Estimates for ideal, clean interfaces

With ML-predicted r2SCAN+rVV10, we obtain for a film of cubic HfRu (111) on bcc Mo (110) a work of separation of 4.83 J/m².
Calculations on a film of cubic BaO (100) on trigonal AgScSe2 (10-14) with ML-predicted r2SCAN+rVV10 yield a work of separation of 0.92 J/m².
With ML-predicted r2SCAN+rVV10, we obtain for a film of cubic MgAu (110) on wurtzite CuI (11-20) (remark: this method failed a lab check: work of separation) a work of separation of 0.69 J/m².
With ML-predicted r2SCAN+rVV10, we obtain for a film of cubic CoAl (110) on spinel Mg2GeO4 (110) (remark: this method failed a lab check: work of separation) a work of separation of 2.04 J/m².
With ML-predicted r2SCAN+rVV10, we obtain for a film of β-PbF2 (110) on tetragonal Ba2CaWO6 (112) a work of separation of 1.34 J/m².
With ML-predicted r2SCAN+rVV10, we obtain for a film of orthorhombic Ta5B6 (010) on orthorhombic KO (010) (remark: this method failed a lab check: work of separation) a work of separation of 0.63 J/m².
With ML-predicted r2SCAN+rVV10, we obtain for Fm-3m Ir(111) on I4/mcm Mo5Si3(101) a work of separation of 5.24 J/m².
With ML-predicted r2SCAN+rVV10, we obtain for a film of cubic Cu3Au (111) on rhombohedral PtTe (0001) a work of separation of 1.33 J/m².